* TiPdGe on 3C-SiC(001): ML-r2SCAN with HSE06 band edges (remark: this method failed a lab check) barrier height Φ_Bn 0.33 eV
* ScAl7N8 (Cm), interstitial Al, in the growth that favours it most: ML-r2SCAN with HSE06 band edges (remark: further charges may be stable) E_form (E_F at midgap) 3.91 eV
* V2Fe8Au (C2/m): ML-r2SCAN meta-GGA ΔE_f -0.01 eV/atom
* Sn3(PO4)F3 (R3), neutral O-site vacancy, O-rich limit: ML-r2SCAN meta-GGA E_f 4.32 eV
* Zn0.1875Mg0.8125S/Al0.9375Ga0.0625As on GaAs(001): ML-HSE06+SOC (remark: this method failed a lab check) conduction band lineup (second layer measured from the first layer) -0.09 eV
* CuS(0001) [P63/mmc]/GaP(100) [F-43m] interface: ML-r2SCAN+rVV10 with HSE06 band edges (remark: this method failed a lab check) barrier height Φ_Bn 1.42 eV
* Dy3AsSe2 (Immm): ML-HSE06 hybrid DFT (remark: 4f levels left out) predicted E_g 0.00 eV
* non-crystalline Ge17S76Si7: an ML model of a learned potential mass density ρ_m 2.08 g cm⁻³